{"compound": "Al2SiO5", "space_group": "R32", "system": "(02-21) surface", "method": "ML-r2SCAN", "IP [eV]": 7.4}
{"compound": "Ca2Al2Hf2O9", "space_group": "Pbcn", "system": "Li on Ca's site", "method": "ML-r2SCAN with HSE06 band edges", "remark": "further charges may be stable", "transition level ε(0/1-) measured from the VBM [eV]": 1.5}
{"compound": "Li2PbMgSn2O8", "space_group": "P43212", "method": "ML-r2SCAN", "modulus of rigidity [GPa]": 53}
{"compound": "junction between InP and In₀.₂₅Ga₀.₇₅As₀.₈₁₂₅Sb₀.₁₈₇₅, pseudomorphic on InP(001)", "method": "ML-HSE06+SOC", "remark": "this method failed a lab check", "valence band offset of InP with respect to In₀.₂₅Ga₀.₇₅As₀.₈₁₂₅Sb₀.₁₈₇₅ [eV]": -0.7}